Machine-learning estimates, not calculations

Bi$_2$Ru$_2$O$_7$ (111) (Fd$\bar{3}$m) on Cu$_2$SnTe$_3$ (101) (Imm2) by ML-predicted r2SCAN+rVV10 -> work of separation 1.2 J m⁻²
PdCoO$_2$ (01$\bar{1}$5) (R$\bar{3}$m) on NdSF (001) (P4/nmm) by ML-predicted r2SCAN+rVV10 (remark: this method failed a lab check: work of separation) -> work of separation 1.5 J m⁻²
Ta (100) (Im$\bar{3}$m) on GaSe (0001) (P$\bar{6}$m2) by ML-predicted r2SCAN+rVV10 (remark: this method failed a lab check: work of separation) -> work of separation 2.25 J m⁻²
Ag (111) (Fm$\bar{3}$m) on YbHg (111) (Pm$\bar{3}$m) by ML-predicted r2SCAN+rVV10 -> work of separation 1.89 J m⁻²